Machine-learning estimates, not calculations

At the estimated HSE06 level, V_O–Co_i in θ-Al2O3 [#12] (remark: shallow levels aren't counted) shows a trap depth Ec − Et (+2/+3) of 4.03 eV.
According to ML-r²SCAN, P migration by the interstitial mechanism in SiC [P63mc] (4H, charge 0) has a migration barrier of 1.36 eV.
At the surrogate HSE06 level, Cl on Si's site next to Ga on Si's site in diamond cubic Si [Fd-3m] shows a binding energy Eb for Cl_Si^+3 + Ga_Si^-1 ⇌ (Cl_Si–Ga_Si)^+2 (energy cost of separating the pair) of 2.02 eV.
At the ML-estimated HSE06 level, Sr_Hf–Te_O in m-HfO2 shows a binding energy Eb for neutral pair from neutral constituents (energy cost of separating the pair) of 3.52 eV.
According to estimated HSE06, C_i–Ni_i in monoclinic ZrO2 (remark: shallow levels aren't counted) has a trap depth Ec − Et (+2/+4) of 2.52 eV.